Estimates, from a fitted model

Columns: ML-estimated band gap energy [eV]; ML-estimated enthalpy of formation from the elements [eV/atom]; ML-estimated static dielectric constant
RbAg3Se1.4S0.6 | 0.98 -0.50 12.3
Pb0.95Zr0.05Cl2 | 4.21 -1.30 36.0
Cs2SCl6 | 2.74 -1.24 6.7
Cs0.5Rb1.5SnCl6 | 4.46 -1.76 6.3
CsTb9(Ba2Se9)2 | 1.97 -2.18 14.4
Mn0.3Fe0.7CO3 | 3.51 -1.62 8.1
Cd0.91In0.09S | 2.45 -0.76 9.3
Cl0.7I0.3 | 2.30 -0.27 4.54